Surrogate-model predictions

1. Ta(110) coating on niobium monoxide-structured NbO(110): surrogate r2SCAN+rVV10 (remark: this method has passed no lab check, and failed one on pairs that react) ideal work of separation (W_sep) 3.89 J/m²
2. hexagonal MoC(10-11)/hexagonal Ti₂InN(0001): surrogate r2SCAN+rVV10 separation work 4.9 J/m²
3. P21/m ZrTe3(10-1) on Pnma GeSe(001): surrogate r2SCAN+rVV10 (remark: this method failed a lab check: work of separation) separation work 0.53 J/m²
4. Pm-3m BaNbO3(111) on P4132 Ta3Al2C(100): surrogate r2SCAN+rVV10 separation work 3.03 J/m²